# Properties predicted by machine learning for real and hypothetical materials (not first-principles results)

Calculations on the (Ti_Mn + Mn_Ti) defect complex in ScTi3Mn8 (space group No. 8) (charge: 0) with ML-r2SCAN meta-GGA yield a defect formation energy E_form of a closely spaced antisite pair of 0.10 eV.
With ML-r2SCAN meta-GGA, we obtain for the (Rh_Ga + Ga_Rh) defect complex in Y2RhGa3Al4 (space group No. 115) (charge: 0) a defect formation energy E_form of a closely spaced antisite pair of 0.18 eV.
With ML-r2SCAN meta-GGA, we obtain for the (Ag_Zn + Zn_Ag) defect complex in ScZn2Ag (space group No. 123) (charge: 0) a defect formation energy E_form of a closely spaced antisite pair of -0.01 eV.
Calculations on the (C_H + H_C) defect complex in C2H4LiN5O6 (space group No. 15) (charge: 0) with ML-r2SCAN meta-GGA yield a defect formation energy E_form of a closely spaced antisite pair of 1.37 eV.
With ML-r2SCAN+rVV10, we obtain for the (Ag_Ga + Ga_Ag) defect complex in AgGaSe2 (silver gallium selenide) (space group No. 122) (charge: 0) a defect formation energy E_form of a closely spaced antisite pair of 1.47 eV.
With ML-r2SCAN meta-GGA, we obtain for Zr and Sr on each other's sites in Sr4Be2ZrSi3O14 (space group Cm) (charge: 0) a defect formation energy E_form of a closely spaced antisite pair of 2.29 eV.
Calculations on the (Mg_Sb + Sb_Mg) defect complex in Mg4Sb2O (space group No. 139) (charge: 0) with ML-r2SCAN+rVV10 yield a defect formation energy E_form of a closely spaced antisite pair of 5.49 eV.
With ML-r2SCAN meta-GGA, we obtain for the (Ge_Si + Si_Ge) defect complex in Sc2GeSi3 (space group No. 20) (charge: 0) a defect formation energy E_form of a closely spaced antisite pair of -0.15 eV.
Calculations on the (Hf_Zn + Zn_Hf) defect complex in Hf3Zn (space group No. 223) (charge: 0) with ML-r2SCAN meta-GGA yield a defect formation energy E_form of a closely spaced antisite pair of 1.43 eV.
Calculations on the (Sn_Ti + Ti_Sn) defect complex in TiSnO4 (space group No. 66) (charge: 0) with ML-r2SCAN+U yield a defect formation energy E_form of a closely spaced antisite pair of -0.11 eV.
Calculations on the (Bi_Mn + Mn_Bi) defect complex in Bi12MnO20 (space group No. 197) (charge: 0) with ML-r2SCAN meta-GGA yield a defect formation energy E_form of a closely spaced antisite pair of 1.39 eV.
Calculations on the (Bi_La + La_Bi) defect complex in La2BiN2 (space group No. 139) (charge: 0) with ML-r2SCAN meta-GGA yield a defect formation energy E_form of a closely spaced antisite pair of 6.01 eV.
Calculations on the (In_Sr + Sr_In) defect complex in Sr4InO6 (space group No. 167) (charge: 0) with ML-r2SCAN meta-GGA yield a defect formation energy E_form of a closely spaced antisite pair of 1.57 eV.
With ML-r2SCAN meta-GGA, we obtain for Cu and Ca on each other's sites in CaLa3Fe3Cu2 (space group I4/mmm) (charge: 0) a defect formation energy E_form of a closely spaced antisite pair of 1.43 eV.
Calculations on Y and Al on each other's sites in Y2Al6Se9S3 (space group Cm) (charge: 0) with ML-r2SCAN+rVV10 yield a defect formation energy E_form of a closely spaced antisite pair of 1.31 eV.
With ML-r2SCAN meta-GGA, we obtain for Mg and Y on each other's sites in MgY2Se4 (space group Fd-3m) (charge: 0) a defect formation energy E_form of a closely spaced antisite pair of 1.08 eV.
Calculations on Ga and Zn on each other's sites in Ba2Sr3Mg2Zn5Ga3 (space group P-6m2) (charge: 0) with ML-r2SCAN meta-GGA yield a defect formation energy E_form of a closely spaced antisite pair of -0.08 eV.
With ML-r2SCAN meta-GGA, we obtain for the (Ni_Rh + Rh_Ni) defect complex in SrNiRhSn2 (space group No. 129) (charge: 0) a defect formation energy E_form of a closely spaced antisite pair of 0.38 eV.
With ML-r2SCAN meta-GGA, we obtain for the (Ru_Zn + Zn_Ru) defect complex in MgRu8Zn (space group No. 10) (charge: 0) a defect formation energy E_form of a closely spaced antisite pair of -0.18 eV.
Calculations on the (Ru_Ge + Ge_Ru) defect complex in Ru2GeP (space group No. 14) (charge: 0) with ML-r2SCAN meta-GGA yield a defect formation energy E_form of a closely spaced antisite pair of 3.36 eV.
Calculations on the (As_Cd + Cd_As) defect complex in Cd2GeAs4 (space group No. 62) (charge: 0) with ML-r2SCAN+rVV10 yield a defect formation energy E_form of a closely spaced antisite pair of 1.82 eV.
With ML-r2SCAN meta-GGA, we obtain for the (Mo_Ga + Ga_Mo) defect complex in MoGa2 (space group No. 180) (charge: 0) a defect formation energy E_form of a closely spaced antisite pair of 2.59 eV.
Calculations on the (Al_Sr + Sr_Al) defect complex in Sr3Al2P4 (space group No. 58) (charge: 0) with ML-r2SCAN+rVV10 yield a defect formation energy E_form of a closely spaced antisite pair of 3.25 eV.
Calculations on the (Zn_Ni + Ni_Zn) defect complex in Y2Ni2Zn15 (space group No. 166) (charge: 0) with ML-r2SCAN meta-GGA yield a defect formation energy E_form of a closely spaced antisite pair of 0.14 eV.